ML-r2SCAN with HSE06's shift gives amorphous zirconium lanthanum hafnium oxynitride (Zr0.83La0.09Hf0.08O1.729N0.15) (remark: a learned potential made the glass; this method failed a lab check) a predicted Tauc gap of 4.12 eV.